Properties predicted by machine learning (not calculations).

We ran ML-DFT (r2SCAN) on O2CaIn4Rh3 in P-4m2 and found that its imaginary part of the interband dielectric function at 5 eV is 5.92.